Task: estimate the ML-r2SCAN+rVV10 with HSE06 band edges result for Pb(111) on KTaO3(110) (cubic perovskite structure).
Answer: n-type Schottky barrier height -0.48 eV

Task: estimate the ML-r2SCAN result for ordered Sc₀.₅Ga₀.₅N (space group No. 10) (temperature: 300).
Answer: isotropic average of the lattice thermal conductivity tensor at 300 K without isotopic disorder (phonon Boltzmann equation, r2SCAN meta-GGA) 25.5 W/(m·K)

Task: estimate the ML-HSE06+SOC result for AlP/CdSe on Al₀.₃₇₅Ga₀.₆₂₅Sb(001) (remark: this method failed a lab check).
Answer: valence band lineup (AlP measured from CdSe) 0.48 eV

Task: estimate the ML-r2SCAN+rVV10 result for the (101) surface of K3BiP2S8 (space group P212121).
Answer: IP 5.06 eV

Task: estimate the ML-r2SCAN, quasi-harmonic to first order result for Ni₁₄TaB₆ (space group No. 186).
Answer: mean linear thermal expansion coefficient at 300 K from r2SCAN 9.1 10⁻⁶/K

Task: estimate the ML-r2SCAN+rVV10 result for Mg₃NF₃(100) [Pm-3m] covered by CuS(0001) [P6₃/mmc] (remark: this method failed a lab check).
Answer: work of separation W_sep 0.90 J/m^2

Task: estimate the ML-HSE06 result for FeBiSrGeO₆ (space group No. 7).
Answer: predicted band gap E_g 3.51 eV

Q: What does ML-r2SCAN with hybrid band edges give for amorphous B0.6Al0.4O1.5 on monolayer MoS2 (remark: a learned potential made the glass; this method failed a lab check)?
A: The CBO (barrier for electrons) is 2.99 eV.